Values estimated by a neural network (not simulated directly).

Task: estimate the ML-r²SCAN result for Ra2La2YSc2HO9 in Pm, #6.
Answer: electronic permittivity by r2SCAN 4.4

Task: estimate the ML-r2SCAN+rVV10 result for the (010) surface of AsOBr2F in Pnma.
Answer: surface energy 0.1 J/m2

Q: What does ML-r2SCAN+rVV10 with HSE06 band edges give for 1L-Sb2Te3 supported on Zn(0001) (remark: this method failed a lab check)?
A: The electron barrier is -0.2 eV.

Task: estimate the ML-r²SCAN result for Ca3Nb6O11 in P-3m1, #164.
Answer: electronic permittivity by r2SCAN 6.8

Q: What does ML-r2SCAN+rVV10 give for C14H19N7 in P-1, #2?
A: The hole mass is 9 m_e.

Q: What does ML-r²SCAN give for Mg7Be7Si2N12 in Cc?
A: The hole mass is 1.8 m_e.

Q: What does ML-r²SCAN give for LiSmHP3O10 in P-1 (remark: without LO-TO splitting)?
A: The highest zone-center phonon frequency is 2818 cm-1.

Task: estimate the ML-HSE result for Lu2Sc4WN8 in C2/m, #12.
Answer: estimated band gap 1.0 eV

Q: What does ML-r²SCAN give for Ba and As on each other's sites in Ba2Sb2As in Immm, #71 (charge: 0)?
A: The energy to exchange two nearby atoms is 2.4 eV.

Task: estimate the ML-r2SCAN+rVV10 result for non-crystalline 32.3Ga2O3·49.6SnO2·18In2O3 (remark: a learned potential made the glass).
Answer: Young's modulus 122 GPa

Task: estimate the ML-r²SCAN result for the (10-11) BaNi4B surface in P6/mmm, #191.
Answer: work function 2.8 eV

Task: estimate the ML-HSE result for a F-on-O substitution (FO) in HgBO2 in I-42d, #122 (remark: further charges may be stable).
Answer: transition level above valence band (+1/0) 1.9 eV

Task: estimate the ML-r²SCAN result for the (10-17) Ca3Ag6Sn5Ir9Ru12 surface in R-3m, #166.
Answer: adsorption energy of OH by r2SCAN -1.0 eV

Task: estimate the ML-r²SCAN result for Ca2Fe2N3 in C2/m.
Answer: electronic permittivity by r2SCAN 11

Task: estimate the ML-r2SCAN+rVV10 result for C6H7N3OS in P-1, #2.
Answer: bulk modulus 14 GPa

Q: What does ML-r²SCAN give for amorphous SiO2/HfO2 with a mixed-oxide dipole layer (75% Mo, 25% Li) (remark: a learned potential made the glass; this method failed a lab check; the HfO2 is largely crystalline)?
A: The threshold shift is -0.57 V.